{"compound": "film of TiN on 3C-SiC(100)", "method": "ML-r2SCAN with HSE06 band edges", "remark": "this method failed a lab check", "electron barrier height [eV]": 0.3}
{"compound": "film of Ti3Pd5 on BAs(001)", "method": "ML-r2SCAN with HSE06 band edges", "remark": "this method failed a lab check", "electron barrier height [eV]": 1.2}
{"compound": "film of TiNi on InAs(100)", "method": "ML-r2SCAN with HSE06 band edges", "remark": "this method failed a lab check", "electron barrier height [eV]": -0.5}
{"compound": "film of Mo5Si3 on β-Ga2O3(100)", "method": "ML-r2SCAN with HSE06 band edges", "remark": "this method failed a lab check", "electron barrier height [eV]": 0.4}